Predictions of a model fitted to DFT for possibly hypothetical materials (not simulated directly)

With ML-r²SCAN+rVV10, we obtain for BiAlSe [Pnma] an isotopically pure average lattice thermal conductivity at 300 K (r2SCAN, BTE) of 4.5 W/m-K. With ML-r²SCAN+rVV10, we obtain for Ga2Si8TeH6Se [C2/c] (temperature: 300) an isotopically pure average lattice thermal conductivity at 300 K (r2SCAN, BTE) of 5.6 W/m-K. With ML-r2SCAN, we obtain for Ge2MoWO10 [P4/n] (at 300 K) a monoisotopic lattice thermal conductivity of 6.4 W/m-K. With ML-r²SCAN+rVV10, we obtain for Ba1 Mg1 S3 Sr1 [Pnma, orthorhombic] (300 K) a monoisotopic lattice thermal conductivity of 2.38 W/m-K. With ML-r2SCAN, we obtain for BaSm2PdO5 [P4/mbm] an isotopically pure average lattice thermal conductivity at 300 K (r2SCAN, BTE) of 3.19 W/m-K. With ML-r2SCAN, we obtain for Li1 Na2 O4 P1 [Cmc2_1, orthorhombic] (300 K) a monoisotopic lattice thermal conductivity of 2.50 W/m-K. With ML-r2SCAN, we obtain for Al3 As2 Cu1 Se2 [P-4m2, tetragonal] an isotopically pure average lattice thermal conductivity at 300 K (r2SCAN, BTE) of 10.3 W/m-K. With ML-r²SCAN+rVV10, we obtain for Cs3 I3 Mg6 O19 Ta2 [Pmmn, orthorhombic] an isotopically pure average lattice thermal conductivity at 300 K (r2SCAN, BTE) of 2.76 W/m-K. With ML-r2SCAN, we obtain for FeVO4 [I41/a] an isotopically pure average lattice thermal conductivity at 300 K (r2SCAN, BTE) of 4.7 W/m-K. With ML-r²SCAN+rVV10, we obtain for Sc2 Se5 Zr1 [Pnma, orthorhombic] (300 K) a monoisotopic lattice thermal conductivity of 2.06 W/m-K. With ML-r2SCAN, we obtain for Zn3Te2S [Cc] (temperature: 300) an isotopically pure average lattice thermal conductivity at 300 K (r2SCAN, BTE) of 10.9 W/m-K. Calculations on Ba3ZrF10 [Cmcm] with ML-r2SCAN yield an isotopically pure average lattice thermal conductivity at 300 K (r2SCAN, BTE) of 0.99 W/m-K.